| crystal | symmetry | method | bulk modulus B [GPa] |
|---|---|---|---|
| Ca2Cu2Zn3 | C2/m, monoclinic | ML-r2SCAN meta-GGA | 60 |
| MnKHfF7 | Cmcm, orthorhombic | ML-r²SCAN+U | 61 |
| Na3CuNiBi3Pt | P-62m, hexagonal | ML-r2SCAN meta-GGA | 53 |
| SrN2O6 | Pnma, orthorhombic | ML-r2SCAN meta-GGA | 34.9 |
| Ca9Yb3Ta3Ti2Ru | P3m1, trigonal | ML-r2SCAN meta-GGA | 29.7 |
| CsLiWSe4 | I-4, tetragonal | ML-r²SCAN+rVV10 | 16.4 |
| Ti6SeS2N6 | C2, monoclinic | ML-r2SCAN meta-GGA | 95 |
| Ti2NbCo9 | R-3m, rhombohedral | ML-r2SCAN meta-GGA | 188 |
| Cu3Ir5 | Cmmm | ML-r2SCAN meta-GGA | 280 |
| Rh2CoGa | P4/mmm, tetragonal | ML-r2SCAN meta-GGA | 217 |
| Ba2ScInTe5 | Cmc21 | ML-r²SCAN+rVV10 | 33.3 |
| ZrNi2Ge2 | P4/nmm, tetragonal | ML-r2SCAN meta-GGA | 164 |